Within ML-r2SCAN, Sc4Co7Si6 in Im-3m is found to have a lowest plasmon energy of 19 eV.

Within ML-r2SCAN, Ni₄PdAu in F-43m, #216 is found to have a lowest plasmon energy of 10 eV.

Within ML-r2SCAN, Ba₈Si₈SnRh₇ in P4₂/nnm, #134 is found to have a lowest plasmon energy of 11 eV.

SrNiIrB₂ in I-4m2, #119 was studied in ML-r2SCAN, where its lowest plasmon energy equals 13 eV.

Ca₇As₃Rh₂ in P4/mmm, #123 was studied in ML-r2SCAN+rVV10, where its lowest plasmon energy equals 12 eV.

Within ML-r2SCAN, Y₁₀Zr₃Ge₂S₁₂ in Fmm2, #42 is found to have a lowest plasmon energy of 17 eV.

BTl₃ in Pm-3m, #221 was studied in ML-r2SCAN, where its lowest plasmon energy equals 10 eV.

Sr₄Li₇Zn₄ in P-1, #2 was studied in ML-r2SCAN, where its lowest plasmon energy equals 8 eV.

Within ML-r2SCAN, Sr2LaAu6 in P6/mmm is found to have a lowest plasmon energy of 9 eV.

Within ML-r2SCAN, Y4TiGa3 in Pmm2 is found to have a lowest plasmon energy of 14 eV.

Within ML-r2SCAN, La2Hf5Si3As2 in P-6 is found to have a lowest plasmon energy of 16 eV.

Within ML-r2SCAN, Mg₆Zn₂Ga in Immm, #71 is found to have a lowest plasmon energy of 12 eV.

La₂Pd₃Sb₄Ge in P-4m2, #115 was studied in ML-r2SCAN, where its lowest plasmon energy equals 14 eV.

La12MnAlSn4 in P21/m was studied in ML-r2SCAN, where its lowest plasmon energy equals 12 eV.

ZrGa2Ti in P4/mmm was studied in ML-r2SCAN, where its lowest plasmon energy equals 16 eV.

Y₆Si₂Te₃Se in C2/m, #12 was studied in ML-r2SCAN+rVV10, where its lowest plasmon energy equals 10 eV.

Within ML-r2SCAN, BaRh₆Ge₃Ga in P-6m2, #187 is found to have a lowest plasmon energy of 16 eV.

Within ML-r2SCAN, Mo2NbAl3 in Cmmm is found to have a lowest plasmon energy of 20 eV.

Rh5NiCo2 in Immm was studied in ML-r2SCAN, where its lowest plasmon energy equals 10 eV.

Within ML-r2SCAN, Sr₄MgZn₂Al in P-3, #147 is found to have a lowest plasmon energy of 10 eV.

Within ML-r2SCAN, Sc6CrCuSn4Pd20 in Cmmm is found to have a lowest plasmon energy of 11 eV.

TaO₃ in P6₃22, #182 was studied in ML-r2SCAN, where its lowest plasmon energy equals 2 eV.

Ca5Rh in Pmma was studied in ML-r2SCAN, where its lowest plasmon energy equals 8 eV.

Within ML-r2SCAN, LuPtGe in R-3m is found to have a lowest plasmon energy of 16 eV.